## La<sub>5</sub>Co<sub>2</sub>Au (space group I4/mcm)
ML-r2SCAN results
least unscreened plasma energy over polarisations: 2.1 eV